Estimates for ideal, clean interfaces

With surrogate r²SCAN+rVV10, we obtain for Fm-3m Pd(111) on C2/m AlNbO4(001) (remark: this method failed a lab check: work of separation) a work per unit area to separate the interface into two free surfaces of 0.9 J/m2.
With surrogate r²SCAN+rVV10, we obtain for P6/mmm YCu5(10-10) on P6/mmm TaB2(10-11) a work per unit area to separate the interface into two free surfaces of 2.8 J/m2.
With surrogate r²SCAN+rVV10, we obtain for the cubic Nb3Al2C(100)/cubic Y2Ti2O7(100) interface (remark: this method failed a lab check: work of separation) a work per unit area to separate the interface into two free surfaces of 2.2 J/m2.
Calculations on the orthorhombic Ba2ZnBi2(010)/tetragonal PtS(101) interface with surrogate r²SCAN+rVV10 yield a work per unit area to separate the interface into two free surfaces of 1.2 J/m2.